Neural-network predictions for real and hypothetical materials (not calculations):

YB (yttrium boride) in No. 63 was studied in ML-r²SCAN+rVV10, where its root-mean-square Fermi velocity equals 4.71 ×10⁵ m/s.

intermetallic SrIn₈Bi₆ in No. 148 was studied in ML-r²SCAN+rVV10, where its root-mean-square Fermi velocity equals 5.38 ×10⁵ m/s.

SrY₁₃Ga₄Sb₂Se₈ in No. 12 was studied in ML-r²SCAN+rVV10, where its root-mean-square Fermi velocity equals 4.40 ×10⁵ m/s.

Within ML-r2SCAN meta-GGA, intermetallic Ca₄PdSn₈ in No. 25 is found to have a root-mean-square Fermi velocity of 6.42 ×10⁵ m/s.